# Approximate values from a learned model for known or invented materials (not calculations)

[ML-r²SCAN+rVV10 with HSE06 band edges] CdZnTe2 (Cm), interstitial Cd (remark: further charges may be stable): (+1/0) charge transition level above the VBM = 1.31 eV
[ML-DD-RSH-CAM] Mg2SbN3 (Cmc21), interstitial H (remark: further charges may be stable): (+1/0) charge transition level above the VBM = 3.26 eV
[ML-DD-RSH-CAM] monoclinic LaTa₃O₉ (C2/m), point defect W_Ta (remark: further charges may be stable): (+1/0) charge transition level above the VBM = 3.79 eV
[ML-hybrid DFT (HSE06)] tetragonal YOF (P4/nmm), point defect Oᵢ (remark: further charges may be stable): (+1/0) charge transition level above the VBM = 0.73 eV
[ML-r²SCAN with HSE06 band edges] orthorhombic Ca₂VN₃ (Cmce), point defect Vac_N (remark: further charges may be stable): (+1/0) charge transition level above the VBM = 2.25 eV
[ML-hybrid DFT (HSE06)] cubic YN (Fm-3m), point defect Hf_Y (remark: further charges may be stable): (+1/0) charge transition level above the VBM = 1.04 eV
[ML-r²SCAN with HSE06 band edges] tetragonal ordered MgGe₀.₅Si₀.₅P₂ (I-4), point defect V_Si (remark: further charges may be stable): (+1/0) charge transition level above the VBM = 0.64 eV
[ML-hybrid DFT (HSE06)] cubic Sc₂O₃ (Ia-3), point defect Cr_Sc (remark: further charges may be stable): (+1/0) charge transition level above the VBM = 1.35 eV